TlY₂Te₄ (P4mm, no. 99) by ML-r²SCAN+D4 => V/N 34.2 Å3/atom